Neural-network predictions (not calculations):

amorphous Si72Sr18Al6Nb4 oxide was studied in an ML model of a learned potential, where its density (d) equals 2.8 g/cm³.
Within ML-r²SCAN+rVV10, Cs$_{4}$ICl$_{3}$ in Cmmm is found to have a heat of formation of -2.2 eV per atom.
NaFeSiSn2Se8 in P1 (at 300 K) was studied in ML-r²SCAN+rVV10, where its monoisotopic lattice thermal conductivity equals 0.6 W/(m·K).
Within ML-HSE06 hybrid DFT, Tl2O in P63/mmc is found to have an estimated bandgap of 0.9 eV.
Within ML-r²SCAN+rVV10, bilayer GeH (remark: this method failed a lab check) is found to have a work of separation of 0.22 J/m2.
Mg$_{8}$CoSn$_{2}$ in C2/m was studied in ML-PBEsol with spin–orbit coupling, where its bulk resistivity at room temperature equals 46 μΩ-cm.
Th4Pt4CdBi in P-6m2 was studied in ML-r2SCAN meta-GGA, where its heat of formation equals -1.1 eV per atom.
The (001) surface of KTbGeS4 in P21 was studied in ML-r2SCAN meta-GGA (remark: 4f levels left out), where its ionization energy equals 4.4 eV.